Surrogate-model predictions

According to ML-predicted r2SCAN, Fe_Si–V_Si pair carrying total charge -1 in 4H-SiC has a migration energy of 3.54 eV.
At the ML-HSE06 level, the Mo_Si-Cr_i complex in diamond cubic Si (space group Fd-3m) (remark: shallow levels aren't counted) shows a +2/+1 level, VBM-referenced of 0.37 eV.
At the ML-estimated HSE06 level, the Re_Zr-Cu_i pair in monoclinic ZrO2 shows a binding energy (positive if they attract) (Re_Zr(-1) + Cu_i(-1) → Re_Zr–Cu_i(-2)) of 0.84 eV.
According to surrogate HSE06, migration of the vanadium interstitial in monoclinic hafnia (q=+3) has a migration barrier of 2.62 eV.
At the surrogate HSE06 level, Se on O's site next to interstitial Cr in alpha-Al2O3 (space group R-3c) shows a binding energy (attraction positive) for Se_O(0) + Cr_i(+1) → Se_O–Cr_i(+1) of 0.39 eV.
According to ML-r2SCAN, W atom at an interstitial site in the +2 charge state in Ga2O3 (space group C2/m) (β-phase) has a rate-limiting migration barrier of 1.2 eV.
At the estimated HSE06 level, the K_Hf-Y_Hf complex in Hf0.5Zr0.5O2 in hafnia's polar orthorhombic form, with Hf and Zr in alternate (001) planes shows a pair binding energy (K_Hf(+1) + Y_Hf(0) → K_Hf–Y_Hf(+1)) of 0.27 eV.
According to ML-estimated HSE06, the first-neighbour pair formed by an interstitial Cr atom and Mn occupying one Al site in wurtzite AlN (space group P63mc) has a pair binding energy (Mn_Al(0) + Cr_i(+2) → Mn_Al–Cr_i(+2)) of 1.1 eV.
According to estimated HSE06, Na in place of one Si atom next to an extra, interstitial K atom in α-quartz SiO2 has a complex binding energy for total charge -2 of 3.22 eV.